Estimates, from a fitted model

For each compound: ML-estimated enthalpy of formation [eV/atom]; ML-estimated Debye temperature [kelvins]
Ga2Pd = -0.51, 250
Cs2LiCeBr6 = -2.16, 140
Cu1.862Zn0.098S = -0.28, 270
SrF3 (R-3c, no. 167) = -3.27, 310
CoBr3 = -0.59, 150
PrSbS4 = -1.12, 250
CoGe8 = -0.02, 330
In2Pd (Fddd) = -0.49, 230
Li8La6Ni3Ge8B = -0.66, 310
Cs2NaPbCl6 = -1.83, 160
B4Pt3 = -0.11, 320
In3Rh5 = -0.37, 290
Li2SnBr4 = -1.33, 170
TmCa = -0.02, 180
ZrSn = -0.69, 290
FeHF2 = -1.85, 370
H5O8 = -0.20, 300
ErSeCl = -2.31, 200
ZrSi0.0224N0.5376 = -1.47, 420
Eu2Ru3O9 = -2.05, 450
Sc25FeO39 = -3.84, 670
NiMo3 = -0.02, 430
FeCo2Sb = -0.08, 350
YbMn2 = -0.10, 260
La14O5 = -1.60, 210
GeTe2H4O10 = -1.24, 410
Rb6Mo3PbO13 = -2.08, 210
In5Br9 = -0.91, 110
NaDySiO4 (Pnma, no. 62) = -3.31, 480
YGe2 = -0.66, 280
Cr4Ge (P63/mmc, no. 194) = -0.10, 520
CdHO = -0.91, 240